Estimated by a model fitted to DFT

A complex of Y at a Hf site and a Ni interstitial in baddeleyite-type HfO2 was studied in estimated HSE06, where its binding energy associated with Y_Hf(-1) + Ni_i(+3) → Y_Hf–Ni_i(+2) equals 0.94 eV.